Machine-learning estimates, not calculations

Within surrogate DFT-HSE06, the Te_Si-V_Si associate in 4H-silicon carbide (space group P6_3mc, #186) (remark: shallow levels aren't counted) is found to have a transition level above valence band (0/-1) of 2.07 eV. The Mg_Zr-Y_Zr associate in m-zirconia was studied in ML-DFT-HSE06 (remark: shallow levels aren't counted), where its transition level above valence band (+1/0) equals 0.62 eV.